Estimates for ideal, clean interfaces

surrogate r2SCAN+rVV10 predicts that HoHg (110) on top of TiIr3 (110) has a work per unit area to separate the interface into two free surfaces of 4.1 J/m2.

surrogate r2SCAN+rVV10 predicts that the Mg-terminated MgB2 (0001)–TiAl (101) interface (remark: this method has passed no lab check, and failed one on pairs that react) has a reversible work per unit area to separate the interface into two free surfaces of 2.4 J/m2.

surrogate r2SCAN+rVV10 predicts that LaN (100) on top of Cu2ZnSnS4 (100) has a work per unit area to separate the interface into two free surfaces of 1.1 J/m2.

surrogate r2SCAN+rVV10 predicts that ZrPtGe (100) on top of Y2BiO2 (001) has a work per unit area to separate the interface into two free surfaces of 3.2 J/m2.

surrogate r2SCAN+rVV10 predicts that Pm-3m ZrRh3(111) on P21/c MoO2(10-1) has a work per unit area to separate the interface into two free surfaces of 2.9 J/m2.

surrogate r2SCAN+rVV10 predicts that Pm-3m HfRu(111) on Fm-3m Pb(111) has a work per unit area to separate the interface into two free surfaces of 2.8 J/m2.

surrogate r2SCAN+rVV10 gives the IrO2 (101)–Ta (110) interface (remark: this method has passed no lab check, and failed one on pairs that react) a reversible work per unit area to separate the interface into two free surfaces of 5.6 J/m2.

surrogate r2SCAN+rVV10 gives IrSi (011) on top of LaGa2 (10-12) a work per unit area to separate the interface into two free surfaces of 2.6 J/m2.

surrogate r2SCAN+rVV10 gives WSi2 (101) on top of CuTe (001) a work per unit area to separate the interface into two free surfaces of 0.4 J/m2.

surrogate r2SCAN+rVV10 predicts that SiC (110) (F-43m) on top of BiAlO3 (11-20) has a work per unit area to separate the interface into two free surfaces of 3.6 J/m2.

surrogate r2SCAN+rVV10 gives R-3c InBO3(10-14) on Fm-3m PbTe(111) a work per unit area to separate the interface into two free surfaces of 0.5 J/m2.

surrogate r2SCAN+rVV10 gives TaBO4 (110) on top of K2UO4 (001) a work per unit area to separate the interface into two free surfaces of 0.4 J/m2.

surrogate r2SCAN+rVV10 gives TmMg (110) on top of Ti6Ge5 (110) a work per unit area to separate the interface into two free surfaces of 2.8 J/m2.

surrogate r2SCAN+rVV10 gives K2Se3 (110) on top of CaCrO4 (100) a work per unit area to separate the interface into two free surfaces of 0.5 J/m2.

surrogate r2SCAN+rVV10 gives ThRh3 (100) on top of NdSe2 (100) (remark: this method failed a lab check: work of separation) a work per unit area to separate the interface into two free surfaces of 2.9 J/m2.

surrogate r2SCAN+rVV10 gives Au (111) on top of Cs2PbCl6 (111) (remark: this method failed a lab check: work of separation) a work per unit area to separate the interface into two free surfaces of 0.4 J/m2.